Ga2 O5 Sr2 (space group Pbca, #61) | ML-HSE | high-frequency relative permittivity: 3.2
ZnN2S2 (space group C2/m) | ML-r2SCAN and r2SCAN+rVV10 | high-frequency relative permittivity: 4.3
Be1 Ga2 N4 Si1 (space group R-3, #148) | ML-HSE06, on the structure from r2SCAN | high-frequency dielectric constant (HSE06): 4.6
Cl1 Mn1 O1 (space group C2/m, #12) | ML-HSE | high-frequency relative permittivity: 4.2
H6 K1 O12 P3 Rb2 (space group P1, #1) | ML-r²SCAN | high-frequency relative permittivity: 2.2
Bi1 Li3 Se6 Y2 (space group C2/m, #12) | ML-HSE | high-frequency relative permittivity: 6.9
Bi2 Mg3 (space group P4/m, #83) | ML-r²SCAN | optical dielectric constant calculated with r2SCAN: 13
B1 Na1 O8 S2 (space group P2/c, #13) | ML-HSE | high-frequency relative permittivity: 2.3
O5 Pa1 Ta1 (space group P3m1, #156) | ML-r²SCAN | optical dielectric constant calculated with r2SCAN: 5.0
Cd3 O6 U1 (space group R-3, #148) | ML-r²SCAN | high-frequency relative permittivity: 4.6
YAl4N5 (space group Pmn21) | ML-r²SCAN | optical dielectric constant calculated with r2SCAN: 4.8
Au1 Ba1 La3 Mn1 S8 (space group P21/m, #11) | ML-HSE | high-frequency relative permittivity: 7.0
Be2CdS3 (space group Cc) | ML-r²SCAN | optical dielectric constant calculated with r2SCAN: 5.2
Ge1 Li1 N1 O4 Pb1 Sn1 (space group P-1, #2) | ML-r²SCAN | high-frequency relative permittivity: 4.3
Ce1 Cu2 I6 (space group P1, #1) | ML-r²SCAN | optical dielectric constant calculated with r2SCAN: 6.7
As2 F12 K3 Ni2 Tl1 (space group P1, #1) | ML-r2SCAN+U and HSE06 | high-frequency relative permittivity: 2.4